formula  space group  functional  result
AgCaF6  R-3  ML-DFT-r2SCAN  elastic constant (C13) 19 GPa
In3Ir2La4Ge2  C2/m  ML-DFT-r2SCAN  universal anisotropy index 1.05